Machine-learning estimates, not calculations

Within ML-DFT-HSE06, the W(Hf)-Beᵢ complex in polar orthorhombic HfO₂ (#29) (remark: shallow levels aren't counted) is found to have a (4−/6−) defect level above the top of the valence band of 5.95 eV.